Estimated by a model fitted to DFT

ScRh₃(110)/K(100) by surrogate r²SCAN+rVV10 -> ideal work of separation (W_sep) 1.36 J m⁻²
Pnma NiGe(001) on C2 Ni5Ge3(110) by surrogate r²SCAN+rVV10 -> ideal work of separation (W_sep) 3.15 J m⁻²
Pm-3n Mo3Si(100) on Pm-3m MgAu(100) by surrogate r²SCAN+rVV10 -> ideal work of separation (W_sep) 2.91 J m⁻²
YNi₂(111)/V₅Si₃(110) by surrogate r²SCAN+rVV10 -> ideal work of separation (W_sep) 3.9 J m⁻²
SiGe(110)/LaOCl(001) by surrogate r²SCAN+rVV10 -> ideal work of separation (W_sep) 0.24 J m⁻²
WC(101̄0)/MgAu(110) by surrogate r²SCAN+rVV10 -> ideal work of separation (W_sep) 2.35 J m⁻²
F-43m GaAs(110) on Fm-3m Li2O(111) by surrogate r²SCAN+rVV10 -> ideal work of separation (W_sep) 0.28 J m⁻²
Fddd TiGe2(111) on Pm-3m MgPd(100) by surrogate r²SCAN+rVV10 -> ideal work of separation (W_sep) 2.85 J m⁻²
P4/mmm CuAu(001) on R-3m PdCoO2(01-12) by surrogate r²SCAN+rVV10 -> ideal work of separation (W_sep) 2.32 J m⁻²
FeAl₆(001)/FeAs₂(010) by surrogate r²SCAN+rVV10 (remark: this method failed a lab check: work of separation) -> ideal work of separation (W_sep) 2.05 J m⁻²
MgCu₂(100)/Ti₆O(101̄0) by surrogate r²SCAN+rVV10 -> ideal work of separation (W_sep) 3.72 J m⁻²
Pmmn Ag3Sn(100) on P63/mmc Ti(10-11) by surrogate r²SCAN+rVV10 -> ideal work of separation (W_sep) 3.22 J m⁻²